Crystal & Space group & Case & Functional & Result \\
\hline
SrCu$_5$Au$_2$ & Immm, No. 71 & (103) face & ML-RPBE & RPBE ΔE$_{ads}$(*H) -0.15 eV \\
TaW$_2$ & Cmcm, No. 63 & (130) face & an ML model of the study of adsorption in HSE06 (starting from r²SCAN's structures) & energy of adsorption of CO from the Heyd–Scuseria–Ernzerhof (HSE06) functional -2.54 eV \\
ZrCuZn$_2$ & Cmcm, No. 63 & (130) face & ML-DFT (r2SCAN) & E$_{ads}$(N) from r2SCAN -2.06 eV \\
YPdIn$_6$ & P4/mmm, No. 123 & (102) face & ML-RPBE & RPBE ΔE$_{ads}$(*O) -0.69 eV \\
GdGaAg$_2$F$_8$ & P2$_1$, No. 4 & (001) face & ML-RPBE & RPBE ΔE$_{ads}$(*C) 4.80 eV \\
BeGeP2 & I-42d & (110) surface & ML-DFT (r2SCAN) & E$_{ads}$(H) from r2SCAN -0.48 eV \\
Fe3Co4Ge2 & P-3m1 & (10-10) surface & ML-DFT (r2SCAN) & E$_{ads}$(H) from r2SCAN -0.74 eV \\
NaPd5Si2 & Immm & (105) surface & ML-RPBE & RPBE ΔE$_{ads}$(*O) -0.01 eV \\
CuPtAuO$_6$ & Pmm2, No. 25 & (001) face & ML-RPBE & RPBE ΔE$_{ads}$(*H) -1.78 eV \\
Zn2AlB2 & C2/m & (110) surface & ML-RPBE & RPBE ΔE$_{ads}$(*H) -0.14 eV \\
ThAl$_3$V$_6$Co$_{14}$Cu$_2$ & Amm2, No. 38 & (001) face & ML-BEEF-vdW, on RPBE's structures & adsorption energy ΔE_H calculated with the BEEF-vdW functional -0.53 eV \\
Sr2Sn3S8 & P63mc & (11-20) surface & an ML model of the study of adsorption in HSE06+D4 (starting from r²SCAN's structures) & ΔE_H* (HSE06+D4) -0.07 eV \\